{"compound": "KCaZnScSi4O12", "space_group": "C2, No. 5", "method": "ML-r²SCAN", "average electron effective mass [m₀]": 0.51}
{"compound": "MgSe2O5", "space_group": "Pbcn, No. 60", "system": "nitrogen at the oxygen position", "method": "ML-HSE06", "remark": "further charges may be stable", "acceptor ionization energy (0/-) [eV]": 1.22}
{"compound": "Zr7Pt7Se29S", "space_group": "P2_1/m, No. 11", "method": "ML-r²SCAN+rVV10", "formation energy per atom [eV atom⁻¹]": -0.94}
{"compound": "BaMgGeTe4", "space_group": "C2, No. 5", "method": "ML-r²SCAN", "mean κ_lat at 300 K with no phonon–isotope scattering (r2SCAN phonon BTE) [W/m·K]": 0.67}
{"compound": "Fm-3m TiC(100) on R-3m Bi2Se3(0001)", "method": "ML-r²SCAN+rVV10 with HSE06 band edges", "remark": "this method failed a lab check", "electron Schottky barrier [eV]": -0.82}
{"compound": "a-Ca0.7Nb0.3O1.45 deposited on Si", "method": "ML-r²SCAN with hybrid band edges", "remark": "a learned potential made the glass; this method failed a lab check", "ΔEc (Ca0.7Nb0.3O1.45 relative to Si) [eV]": 1.06}
{"compound": "amorphous Ga34S66", "method": "ML-r²SCAN+rVV10", "remark": "a learned potential made the glass", "Young's modulus [GPa]": 31.9}
{"compound": "amorphous As18Ge19Sn9Se43S11", "method": "ML-r²SCAN+D3", "remark": "a learned potential made the glass", "energy of formation [eV atom⁻¹]": -0.15}